Estimated by a model fitted to DFT

We ran ML-estimated r2SCAN+rVV10 on a hexagonal Sc5Ge3(10-10)/hexagonal Sc5Si3(10-10) junction and found that its work of separation is 3.67 J/m2. When P63/mmc Nb2AlC(0001) on Pnma IrGe(011) is calculated with ML-estimated r2SCAN+rVV10, the work of separation is 4.42 J/m2.